Estimates from a network trained on simulations for known or invented materials.

Crystal  Space group  Case  Theory  Remark  Result
SnAl6O11  C2/m  Sn_O center  ML-r²SCAN with HSE06 band edges  further charges may be stable  (0/+) CTL above the VBM 3.5 eV
a-TiNTeH (atomic ratio Ti:N:Te:H = 78:8:6:8, 2.172 g/cm3)  -  -  ML-r²SCAN+rVV10  a learned potential made the glass  per-atom formation energy -0.4 eV atom⁻¹
a-SiN0.25 (2.163 g/cm3)  -  -  ML-r²SCAN+rVV10  a learned potential made the glass  per-atom formation energy -0.1 eV atom⁻¹
Mg2SbCl  I-42d  -  ML-r²SCAN+rVV10  -  m_e* 0.27 m_0
bilayer YSe3  -  -  ML-r²SCAN+rVV10  this method failed a lab check  W_sep 0.37 J/m2
La4As2Te3  C2/c  As_i center  ML-r²SCAN+rVV10 with HSE06 band edges  further charges may be stable  (0/+) CTL above the VBM 0.5 eV
ordered Na2.5Li2.5AlO4  P3  O_i center  ML-HSE06  further charges may be stable  (0/+) CTL above the VBM 0.5 eV
In2La6ON  Fm-3m  -  ML-r²SCAN+rVV10  -  bulk modulus B_0 72 GPa